Cl$_7$P$_{10}$Br (P2/m, no. 10) by ML-DFT-r2SCAN -> F$_{vib}$ including zero-point energy at 200 K 22.1 meV/atom
BaCdSbF (P4/nmm) by ML-r2SCAN+rVV10 -> F$_{vib}$ including zero-point energy at 200 K -11.3 meV/atom
NaAsF$_6$ (R$\bar{3}$, no. 148) by ML-DFT-r2SCAN -> F$_{vib}$ including zero-point energy at 200 K 43.4 meV/atom
SrLaSbO (P4/nmm, no. 129) by ML-DFT-r2SCAN -> F$_{vib}$ including zero-point energy at 200 K 1.3 meV/atom
Sn$_7$Pd$_3$ (Im$\bar{3}$m, no. 229) by ML-DFT-r2SCAN -> F$_{vib}$ including zero-point energy at 200 K -18.3 meV/atom
BSbP (P21/c) by ML-DFT-r2SCAN -> F$_{vib}$ including zero-point energy at 200 K 53.2 meV/atom
Sr2CaLa2Bi4S3O11 (C2/m) by ML-DFT-r2SCAN -> F$_{vib}$ including zero-point energy at 200 K 28.6 meV/atom
MnCs$_2$Cl$_4$ (C2/m, no. 12) by ML-r2SCAN+rVV10 -> F$_{vib}$ including zero-point energy at 200 K -17.6 meV/atom
K3Eu(AsO4)2 (P21/m) by ML-DFT-r2SCAN -> F$_{vib}$ including zero-point energy at 200 K 42.9 meV/atom
Zr$_2$LiO$_2$N (P$\bar{3}$m1, no. 164) by ML-DFT-r2SCAN -> F$_{vib}$ including zero-point energy at 200 K 55.6 meV/atom
AlNb$_4$N$_3$ (P6$_3$/mmc, no. 194) by ML-DFT-r2SCAN -> F$_{vib}$ including zero-point energy at 200 K 52.4 meV/atom
Ba3Mo2O9 (C2/m) by ML-DFT-r2SCAN -> F$_{vib}$ including zero-point energy at 200 K 42.3 meV/atom
Al$_2$NaKTe$_2$S$_2$ (P$\bar{1}$, no. 2) by ML-r2SCAN+rVV10 -> F$_{vib}$ including zero-point energy at 200 K 6.9 meV/atom
GaFeAg$_2$S$_4$ (P$\bar{3}$m1, no. 164) by ML-r2SCAN+U -> F$_{vib}$ including zero-point energy at 200 K 8.5 meV/atom
La2ScGaO6 (P21/c) by ML-DFT-r2SCAN -> F$_{vib}$ including zero-point energy at 200 K 46.1 meV/atom
half-Heusler AlLiSi by ML-DFT-r2SCAN -> F$_{vib}$ including zero-point energy at 200 K 45.9 meV/atom